Al(111) on LaGaO3(100) (orthorhombic perovskite structure)
functional: ML-r2SCAN+rVV10 with HSE06 band edges
E$_c$ − E$_F$ at the interface: 1.4 eV

CuAlO$_2$(01−12)/Ga(010) interface
functional: ML-r2SCAN+rVV10 with HSE06 band edges
E$_c$ − E$_F$ at the interface: 1.7 eV

Ca-terminated CaTiO$_3$(010)/Pd(111) interface
functional: ML-r2SCAN+rVV10 with HSE06 band edges
E$_c$ − E$_F$ at the interface: 1.7 eV

CuAu(101) on CaMoO4(001) (scheelite structure)
functional: ML-r2SCAN+rVV10 with HSE06 band edges
E$_c$ − E$_F$ at the interface: 0.8 eV